{"compound": "Ag₆BaGe₂", "space_group": "P4/mmm", "method": "ML-r²SCAN", "colour parameter L*": 81}
{"compound": "CaSc₂Se", "space_group": "P4mm", "method": "ML-r²SCAN", "colour parameter L*": 71}
{"compound": "N₂NbZr₃", "space_group": "Cmcm", "method": "ML-r²SCAN", "colour parameter L*": 75}
{"compound": "BaGa₂LaPd₅", "space_group": "P4/mmm", "method": "ML-r²SCAN", "colour parameter L*": 76}
{"compound": "AgCa₉In₂Pd₃", "space_group": "P3m1", "method": "ML-r²SCAN", "colour parameter L*": 83}
{"compound": "LuSi₆V₆", "space_group": "P6/mmm", "method": "ML-r²SCAN", "colour parameter L*": 74}
{"compound": "Mn2In2Ag2SnS8", "space_group": "Immm", "method": "ML-r²SCAN", "colour parameter L*": 58}
{"compound": "As₂CrGe₃Zr₂", "space_group": "P6₃/mmc", "method": "ML-r²SCAN", "colour parameter L*": 77}